Surrogate-model predictions for possibly hypothetical materials (not simulated directly)

At the ML-r2SCAN+rVV10 with HSE06 band edges level, Li(110) on TiO2(001) (anatase structure) shows an n-type SBH of -0.07 eV.
At the ML-r²SCAN level, Sr3Ga2Si4 (C2/m) shows a modulus of elasticity in shear of 42.4 GPa.
According to ML-r²SCAN, a dilute solid solution of rhodium in Nb (niobium) (P63/mmc) has a solution energy relative to the elemental solute of -1.08 eV.
According to ML-r²SCAN, ErH2 on Si(001), with segregated Sr has a specific interface energy γ_i of 0.44 J/m2.
At the ML-r2SCAN with hybrid band edges level, the single-layer tungsten diselenide/a-Si0.8Dy0.2O1.63N0.18 interface (remark: a learned potential made the glass; this method failed a lab check; 4f levels left out) shows a conduction-band offset ΔE_c (Si0.8Dy0.2O1.63N0.18 relative to WSe2) of 1.97 eV.
At the ML-r2SCAN with HSE06 band edges level, O incorporated on the F sublattice in Au2CsF7 (C2/c) (remark: further charges may be stable) shows a (0/-) acceptor level above the valence band of 3.14 eV.
At the ML-r2SCAN+rVV10 level, Nb5V3S20 (Cm) shows a predicted band gap E_g of 0.00 eV.
According to ML-r²SCAN, Li and Y on each other's sites in Y3LiTe7 (P-1) (charge: 0) has a formation energy of a pair of neighbouring anti-site defects of 0.61 eV.
According to ML-r2SCAN+rVV10, a neutral missing Ce atom in Ce4PtS2 (P1) (Ce-rich chemical potentials) has an E_f of 1.82 eV.
At the ML-PBEsol level, Mg3Mn2N6Zr6 (P2/m) shows a K_0 of 151 GPa.
At the ML-r2SCAN+rVV10 level, amorphous 85.7ZnO·5.8Ga2O3·8.5GeO2 (remark: a learned potential made the glass) shows a density ρ of 5.37 g/cm³.
At the ML-r2SCAN+rVV10 level, a-Si23Te15S62 (remark: a learned potential made the glass) shows a density ρ of 2.60 g/cm³.
At the ML-r²SCAN level, SrZnIn3 (Pnma) shows a predicted band gap E_g of 0.00 eV.
According to ML-r2SCAN+rVV10, the cobalt monosilicide (001)–palladium(001) interface (remark: this method failed a lab check) has a work of interfacial separation per unit area of 4.10 J/m2.
At the ML model of a learned potential level, amorphous 88.9SiO2·8.9Al2O3·2.2La2O3 shows a density ρ of 2.41 g/cm³.
At the ML-r2SCAN+rVV10 level, the single-layer hafnium diselenide/nickel disilicide (110) interface shows a W_ad (unrelaxed) of 0.36 J/m2.